Surrogate-model predictions

formula, space group, system, functional, result
β-Ga2O3, -, C–N defect pair (C_O–N_O), ML-hybrid DFT (HSE06), binding energy (positive if bound) for C_O•••• + N_O• → (C_O-N_O)••••• 0.79 eV
zinc-blende GaAs, F-43m, Fe on Ga's site next to Nb on Ga's site, estimated hybrid DFT (HSE06), binding energy (positive if bound) for Fe_Ga′ + Nb_Ga× → (Fe_Ga-Nb_Ga)′ 0.12 eV